According to ML-r²SCAN shifted to the HSE06 gap, Al4In2Se3S6O36 (space group P-1) has a real part of the refractive index for E ∥ c at 589 nm of 1.7.
According to ML-r²SCAN shifted to the HSE06 gap, SrSnN2 (space group I-42d) has a real part of the refractive index for E ∥ c at 589 nm of 2.5.
At the ML-r²SCAN shifted to the HSE06 gap level, ilmenite-type CaSnO$_3$ shows a real part of the refractive index for E ∥ c at 589 nm of 1.9.
At the ML-r²SCAN+rVV10 shifted to the HSE06 gap level, BaCdBr4 (space group I41/a) shows a real part of the refractive index for E ∥ c at 589 nm of 1.9.
At the ML-r²SCAN shifted to the HSE06 gap level, NaBaAgSiO$_4$ (space group P$\bar{4}$2$_1$m) shows a real part of the refractive index for E ∥ c at 589 nm of 1.8.
According to ML-r²SCAN+rVV10 shifted to the HSE06 gap, Cs$_3$ZnIn$_4$AgTe$_9$ (space group Cm) has a real part of the refractive index for E ∥ c at 589 nm of 3.0.
At the ML-r²SCAN shifted to the HSE06 gap + SOC level, Bi2TeS2 (space group Immm) shows a real part of the refractive index for E ∥ c at 589 nm of 4.7.
At the ML-r²SCAN shifted to the HSE06 gap level, RbNa$_2$LiH$_4$ (space group Cmcm) shows a real part of the refractive index for E ∥ c at 589 nm of 1.7.